Estimates from a network trained on simulations for possibly hypothetical materials (not calculations).

## Cs6Li10FeSb5As (P-42m), (001) slab
ML-r²SCAN+rVV10 results
E_vac − EF: 1.50 eV

## GeB2 (I-42m)
ML-r2SCAN results
incompressibility: 153 GPa

## Ta2Ni3 (I4/mmm), (001) slab
ML-r2SCAN results
E_vac − EF: 4.90 eV

## amorphous Ni51Ti21Zr16Co12
ML-r2SCAN results
remark: a learned potential made the glass; the modulus is about 15% above a fully relaxed glass's
elastic modulus (E): 113 GPa